1. AlMn4Nb(111) surface (F-43m): ML-r²SCAN ΔE_ads(NH3) at the r²SCAN level -1.14 eV
2. MnTe4(001) surface (I4/m): ML-r²SCAN DFT-r2SCAN adsorption energy of atomic fluorine 0.57 eV